Estimated by a model fitted to DFT

Within ML-predicted HSE06, As on Sb's site next to Mo on Ga's site in zinc-blende GaSb (F-43m) is found to have a neutral complex dissociation energy of 0.16 eV.

Within surrogate HSE06, the La_Ga-N_i pair in wurtzite GaN is found to have a binding energy (positive if they attract) (La_Ga(0) + N_i(+2) → La_Ga–N_i(+2)) of 0.22 eV.

Within ML-predicted HSE06, interstitial H next to interstitial K in low quartz (SiO2) is found to have a stabilization energy of the pair in H_i(-1) + K_i(+1) → H_i–K_i(0) of 1.84 eV.

Br atom at an interstitial site, q = +3 in anatase TiO2 was studied in surrogate r2SCAN, where its activation energy for migration equals 1.28 eV.